Rough figures, taken from calculations and perturbed at random.

For the Ti vacancy (V_Ti) in antiferrodistortive STO (remark: sensitive to the host's soft mode; the perfect host can distort, which the reference lacks; v_Ti can rearrange into a lower defect), the metastable transition level below conduction band (-1/-2) expected from approximate hybrid DFT (HSE06) is 2.39 eV.
At the approximate r²SCAN (VASP, relaxed) level, the shift of the electron barrier for the As_Si defect with 2 Ge and 2 Si in its coordination shell at site 3 in plane 2 of the Si0.5Ge0.5/a-Ti0.50(Si,Ge)0.50 junction (wide sample 6) is about -0.22 eV.
Entry for a defect pair of B incorporated on the Ge sublattice and Ga incorporated on the Si sublattice (B_Ge–Ga_Si) in zinc blende SiGe (chemically ordered alloy): approximate hybrid DFT (HSE06) binding energy (positive if they attract) (between neutral defects) = about -0.52 eV.
Approximate r²SCAN+rVV10 with HSE06 band edges predicts the electron barrier from the lower sheet into the upper for the MoTe2/MoO3 vdW heterojunction (remark: unreliable, as it has next to no gap) to be about 1.3 eV.
Modelling N migration by the vacancy mechanism in Sc2O3 (Ia-3, bixbyite, on O's site, paired with a vacancy of O, charge +1) with approximate DFT (r2SCAN), one finds that the migration barrier (in all three dimensions) is about 1.6 eV.
Entry for a defect pair of Sn incorporated on the Ga sublattice and W incorporated on the In sublattice (Sn_Ga–W_In) in IGZO (P2/m, chemically ordered alloy) (remark: Sn_Ga–W_In(+4) can rearrange into a lower defect; Sn_Ga–W_In(+4) may not be converged; W_In(+3) may not be converged): approximate hybrid DFT (HSE06) binding energy (positive if they attract) (Sn_Ga(+1) + W_In(+3) → Sn_Ga–W_In(+4)) = about -0.81 eV.
Result for NiSi2 on Ga2AsP(110) (remark: this method failed a lab check: a barrier's change between two contacts on one III–V crystal; this method failed a lab check: a barrier's change between two nitrides or other such compounds on Si or Ge), approximate r²SCAN with HSE06 band edges level, hole barrier: 0.55 eV.
What does approximate hybrid DFT (HSE06) give for the binding energy (positive if they attract) (Mg_B(0) + H_i(+1) → Mg_B–H_i(+1)) of a defect pair of Mg incorporated on the B sublattice and H in an interstitial position (Mg_B–H_i) in boron nitride (F-43m)? 1.10 eV.
